amorphous 32.6Al₂O₃-48.5SiO₂-18.9Y₂O₃ (mol%) was studied in ML-HSE06 hybrid DFT (remark: a learned potential made the glass), where its predicted bandgap with tail states equals 5.59 eV. Within ML-HSE06 hybrid DFT, amorphous As₄₉Sb₅S₄₆ (remark: a learned potential made the glass) is found to have a predicted bandgap without tail states of 2.28 eV. amorphous As56Sc30Ta14 oxynitride with 12% N was studied in ML-r2SCAN meta-GGA (remark: a learned potential made the glass), where its predicted bandgap with tail states equals 3.04 eV. Within ML-r2SCAN+D3, amorphous Ge₂₉Al₁₀S₆₁ (remark: a learned potential made the glass) is found to have a predicted bandgap without tail states of 2.28 eV. amorphous Ge₁₂As₁₄S₇₄ was studied in ML-HSE06 hybrid DFT (remark: a learned potential made the glass), where its predicted bandgap without tail states equals 3.03 eV. Within ML-HSE06 hybrid DFT, amorphous As₈Ge₈Te₈₄ (remark: a learned potential made the glass) is found to have a predicted bandgap without tail states of 1.20 eV. Within ML-HSE06 hybrid DFT, amorphous Sb₁₆As₃Se₇₂S₉ (remark: a learned potential made the glass) is found to have a predicted bandgap without tail states of 1.70 eV. amorphous Y41Si30Al15Sc14 oxide was studied in ML-HSE06 hybrid DFT (remark: a learned potential made the glass), where its predicted bandgap with tail states equals 5.55 eV.